## amorphous La53Ti21Hf13Zr13 oxide
ML-r2SCAN+rVV10 results
remark: a learned potential made the glass
density: 6.2 g/cc

## glassy (Hf<sub>0.49</sub>Zr<sub>0.27</sub>Ti<sub>0.24</sub>)O<sub>2</sub>
ML-r2SCAN+rVV10 results
remark: a learned potential made the glass
density: 7.2 g/cc

## glassy sodium-selenium-sulfur (18 at.% Na, 54 at.% Se and 28 at.% S)
ML-r2SCAN+rVV10 results
remark: a learned potential made the glass
density: 3.6 g/cc

## glassy nickel-aluminum-tantalum-nitrogen (44 at.% Ni, 24 at.% Al, 12 at.% Ta and 20 at.% N)
ML-DFT (r2SCAN) results
remark: a learned potential made the glass
density: 7.9 g/cc

## glassy (Bi<sub>0.82</sub>Al<sub>0.18</sub>)<sub>2</sub>O<sub>3</sub>
ML-r2SCAN+rVV10 results
remark: a learned potential made the glass
density: 7.8 g/cc

## amorphous Ta51S49 oxide
ML-r2SCAN+rVV10 results
remark: a learned potential made the glass
density: 5.2 g/cc

## glassy Al-Si-Sr-O (cation ratio Al:Si:Sr = 47:40:13)
ML-r2SCAN+rVV10 results
remark: a learned potential made the glass
density: 2.9 g/cc

## glassy tin-germanium-tellurium-selenium (15 at.% Sn, 40 at.% Ge, 20 at.% Te and 25 at.% Se)
ML-r2SCAN+rVV10 results
remark: a learned potential made the glass
density: 5.4 g/cc

## glassy Al-Si-P-O (cation ratio Al:Si:P = 49:30:21)
ML-r2SCAN+rVV10 results
remark: a learned potential made the glass
density: 2.5 g/cc

## melt-quenched amorphous cobalt-iron-niobium-phosphorus (35 at.% Co, 35 at.% Fe, 14 at.% Nb and 16 at.% P)
ML-DFT (r2SCAN) results
remark: a learned potential made the glass
density: 7.9 g/cc

## amorphous Fe59Zr21Al20 oxide
ML-r2SCAN+rVV10 results
remark: a learned potential made the glass
density: 4.9 g/cc

## amorphous Si59Ta21P20 oxide
ML-r2SCAN+rVV10 results
remark: a learned potential made the glass
density: 3.4 g/cc

## amorphous W69Ti20Ca11 oxide
ML-r2SCAN+rVV10 results
remark: a learned potential made the glass
density: 5.1 g/cc

## glassy In-Si-W-O (cation ratio In:Si:W = 46:39:15)
ML-r2SCAN+rVV10 results
remark: a learned potential made the glass
density: 5.1 g/cc

## melt-quenched amorphous iron-yttrium-boron (76 at.% Fe, 7 at.% Y and 17 at.% B)
ML-DFT (r2SCAN) results
remark: a learned potential made the glass
density: 7.0 g/cc

## amorphous Sr79Al21 oxynitride with 16% N
ML-r2SCAN+rVV10 results
remark: a learned potential made the glass
density: 4.3 g/cc

## amorphous Al43Hf28Ti17Y12 oxide
ML-r2SCAN+rVV10 results
remark: a learned potential made the glass
density: 5.7 g/cc

## glassy Si<sub>33.5</sub>Zr<sub>2.5</sub>O<sub>48</sub>N<sub>16</sub>
ML-r2SCAN+rVV10 results
remark: a learned potential made the glass
density: 2.7 g/cc

## glassy tin-germanium-sulfur (21 at.% Sn, 43 at.% Ge and 36 at.% S)
ML-r2SCAN+rVV10 results
remark: a learned potential made the glass
density: 4.6 g/cc

## glassy Sn-Zn-Mg-O (cation ratio Sn:Zn:Mg = 58:27:15)
ML-r2SCAN+rVV10 results
remark: a learned potential made the glass
density: 6.0 g/cc

## amorphous Si57Mo43 oxide
ML-r2SCAN+rVV10 results
remark: a learned potential made the glass
density: 3.3 g/cc

## amorphous Ta38Sc31Nb25Pb6 oxide
ML-r2SCAN+rVV10 results
remark: a learned potential made the glass
density: 6.1 g/cc

## glassy gallium-antimony-sulfur (32 at.% Ga, 7 at.% Sb and 61 at.% S)
ML-r2SCAN+rVV10 results
remark: a learned potential made the glass
density: 3.5 g/cc

## glassy W-Si-La-O (cation ratio W:Si:La = 55:27:18)
ML-r2SCAN+rVV10 results
remark: a learned potential made the glass
density: 5.0 g/cc

## glassy germanium-arsenic-tellurium-sulfur (7 at.% Ge, 18 at.% As, 59 at.% Te and 16 at.% S)
ML-r2SCAN+rVV10 results
remark: a learned potential made the glass
density: 5.0 g/cc

## glassy Ba<sub>24</sub>Hf<sub>21.3</sub>O<sub>30.6</sub>N<sub>24</sub>
ML-r2SCAN+rVV10 results
remark: a learned potential made the glass
density: 6.9 g/cc

## glassy Zr<sub>13.6</sub>Mg<sub>10.3</sub>Al<sub>8.7</sub>Hf<sub>8.7</sub>O<sub>40.5</sub>N<sub>18.2</sub>
ML-r2SCAN+rVV10 results
remark: a learned potential made the glass
density: 5.6 g/cc

## amorphous B62Co29Sc9
ML-DFT (r2SCAN) results
remark: a learned potential made the glass
density: 5.9 g/cc

## amorphous As17Ta83
ML-r2SCAN+rVV10 results
remark: a learned potential made the glass
density: 14.9 g/cc

## glassy Sn-Ba-Nb-Hf-O (cation ratio Sn:Ba:Nb:Hf = 44:31:15:10)
ML-r2SCAN+rVV10 results
remark: a learned potential made the glass
density: 6.0 g/cc

## glassy Hf-Y-Ti-O (cation ratio Hf:Y:Ti = 51:35:14)
ML-r2SCAN+rVV10 results
remark: a learned potential made the glass
density: 7.3 g/cc

## amorphous Ti59Si41 oxynitride with 43% N
ML-r2SCAN+rVV10 results
remark: a learned potential made the glass
density: 3.5 g/cc